ML estimates for possibly hypothetical materials (not calculations)

triclinic InAsO4·H2O in No. 2; ML-r2SCAN+rVV10; formation energy from the elements -1.5 eV atom⁻¹